A fitted model's guesses:

With ML-r²SCAN, we obtain for a crystalline MoAlC$_{2}$ electrode on a-ZrO$_{2}$, interfacial oxygen 2 nm⁻² (remark: a learned potential made the glass) a unrelaxed work of separation of 3.47 J/m².